{"formula": "Hf3InGa3Sn2", "sg": "P-62m", "xc": "ML-DFT-r2SCAN", "resistivity times mean free path [×10⁻¹⁶ Ω m²]": 23.4}